* HfWC<sub>2</sub> (space group P6<sub>3</sub>/mmc, no. 194), (11-28) facet: ML-r2SCAN work function 3.78 eV